Machine-learning estimates, not calculations

Compound & Functional & Remark & Work of interfacial separation [J m-2] \\
\hline
cubic HoTl(100) covered by orthorhombic Ag₃Sn(001) & ML-predicted r2SCAN+rVV10 & - & 2.3 \\
P6422 TaSi2(10-11) on C2/c Al2Ge2O7(110) & ML-predicted r2SCAN+rVV10 & this method failed a lab check: work of separation & 1.53 \\
Pnma HfSi(001) on P-3m1 La2O3(01-11) & ML-predicted r2SCAN+rVV10 & this method failed a lab check: work of separation & 1.81 \\
cubic Ge(110) covered by trigonal MgBe₂N₂(0001) & ML-predicted r2SCAN+rVV10 & - & 0.55 \\